Estimates, from a fitted model

Columns: ML-estimated volume per atom [Å³]; ML-estimated Debye temperature [K]; ML-estimated bulk modulus [GPa]
Dy2FeS4: 22.1 285 77
Cs2NaIn3Se6: 33.1 152 20
LiBH9Se2N: 11.34 256 14
BaAl10Os2 [Cmcm]: 18.37 365 90
Ca0.12Ba2.88SrSi8N8O8: 13.30 491 100
HoSn6Ru6: 18.53 316 150
Sm3Se4Ru: 24.3 234 71
Li3InP2O8: 10.77 524 73
CeTl6N9O27: 14.90 174 22
SrCa6V4SnO19: 13.84 455 80
CrCl3O: 22.6 179 11
LaBeY5O10: 14.08 477 150
Co0.9Mg0.1: 11.87 426 160
K4Sn2Te5: 39.3 138 14
K2Mn(NO4)2: 14.20 286 28
monoclinic Ga4AgS8 [C2/m, monoclinic]: 21.6 271 45
LiBa4P3O12: 14.78 378 74
GdPH5ClO5: 11.16 357 46
BaSbO2F: 18.22 240 44
Y0.85La0.15MoO4Br: 17.75 287 58
ScMn3AsAu: 16.24 300 100
ReB3H8OCl6: 15.58 194 11
LiCoP3O9: 11.42 515 60
Sr2AlClO3: 15.01 453 100